# Machine-learning estimates

orthorhombic aluminum gallium nickel boride Al7GaNiB7(111) surface (Cmcm)
functional: ML-RPBE
RPBE-calculated oxygen adsorption energy ΔE_O*: -1.7 eV

tetragonal Sc-Ag compound ScAg4(121) surface (I4/m)
functional: an ML model of the study of adsorption in HSE06+D4 (starting from r2SCAN's structures)
O adsorption energy (HSE06+D4): -1.3 eV

BaCu(SO4)2 (P-1), (001) surface
functional: ML-r²SCAN
DFT-r2SCAN adsorption energy of atomic hydrogen: -0.2 eV

VNi47Ge16 (I4/mmm), (101) surface
functional: ML-r²SCAN
DFT-r2SCAN adsorption energy of atomic carbon: 1.8 eV

Ba7Pt4Si (Cm), (001) surface
functional: ML-RPBE
RPBE-calculated nitrogen adsorption energy ΔE_N*: -0.3 eV

orthorhombic BaBi3O4SeI(120) surface (Pmn2_1)
functional: ML-RPBE
adsorption energy of CO calculated with the RPBE functional: -0.2 eV

tetragonal Rh5Si2B(001) surface (I4/mcm)
functional: ML-r²SCAN
DFT-r2SCAN adsorption energy of atomic oxygen: 0.0 eV

NbCoAl2 (P4/mmm), (001) surface
functional: an ML model of the study of adsorption in HSE06 (starting from r2SCAN's structures)
HSE06 adsorption energy of CO: -2.4 eV

Mg5Tl3 (Cmmm), (010) surface
functional: ML-RPBE
RPBE-calculated oxygen adsorption energy ΔE_O*: -1.4 eV

NiIn2Au13 (I4/mmm), (111) surface
functional: an ML model of the study of adsorption in HSE06 (starting from r2SCAN's structures)
HSE06 adsorption energy of H2O: -0.3 eV

La6CoAu2 (P21/c), (021) surface
functional: ML-r²SCAN
DFT-r2SCAN adsorption energy of atomic hydrogen: -1.0 eV

rhombohedral mercury phosphide HgP(0001) surface (R-3m)
functional: an ML model of the study of adsorption in HSE06 (starting from r2SCAN's structures)
E_ads(C) from HSE06: 4.8 eV

tetragonal Rh-Cu-Pt compound Rh4CuPt2(110) surface (I4/mmm)
functional: ML-RPBE
adsorption energy of CO calculated with the RPBE functional: -1.8 eV

tetragonal Cr-Pd compound Cr3Pd2(116) surface (I4/mmm)
functional: ML-r²SCAN
DFT-r2SCAN adsorption energy of atomic chlorine: -2.1 eV

Ni3ZnAs2 (P6/mmm), (11-21) surface
functional: ML-r²SCAN
adsorption energy of OH calculated with the r²SCAN functional: -0.3 eV

monoclinic rhodium iridium silicide RhIrSi2(10-1) surface (P2_1/m)
functional: ML-RPBE
RPBE-calculated oxygen adsorption energy ΔE_O*: -0.1 eV